amorphous SiO₂/HfO₂ with a mixed-oxide dipole layer (50% Be, 50% Sm) by ML-r2SCAN meta-GGA (remark: a learned potential made the glass; this method failed a lab check; the HfO2 is largely crystalline) → ΔVt -0.268 V